tetragonal Ac₄Ge₂O₇Te₃ (space group I4₁/amd, #141)
functional: ML-r2SCANh
static dielectric constant: 18.5

monoclinic AgAsSe₂ (space group Cc, #9)
functional: ML-r2SCAN meta-GGA
static dielectric constant: 17.1

orthorhombic NaCu(CO₃)F (space group Pmc2₁, #26)
functional: ML-r2SCAN and HSE06
static dielectric constant: 6.35

monoclinic C₁₄H₁₃NO₄S (space group P2₁, #4)
functional: ML-r2SCAN and r2SCAN+rVV10
static dielectric constant: 3.79

orthorhombic NaPrCd₂S₄ (space group Pmn2₁, #31)
functional: ML-r2SCAN meta-GGA
static dielectric constant: 9.6

NaNdTi2O6 (space group Pmc21)
functional: ML-r2SCAN meta-GGA
static dielectric constant: 54.3

SnV3O9 (space group Cc)
functional: ML-r2SCAN+U, with HSE06's ε∞
static dielectric constant: 10.4

monoclinic ErNi₂ScO₅ (space group P2₁/c, #14)
functional: ML-r2SCAN+U and HSE06
static dielectric constant: 16.7

trigonal LiCr(TeO₃)₂ (space group P3, #143)
functional: ML-r2SCAN+U, with HSE06's ε∞
static dielectric constant: 9.9

rhombohedral Sr₃Th₃NpN₈ (space group R-3m, #166)
functional: ML-r2SCANh
static dielectric constant: 33.8

monoclinic NbO(VO₄) (space group Cc, #9)
functional: ML-r2SCAN meta-GGA
static dielectric constant: 27.4

ZnNiPt2O6 (space group Cmmm)
functional: ML-r2SCAN+U
static dielectric constant: 12.8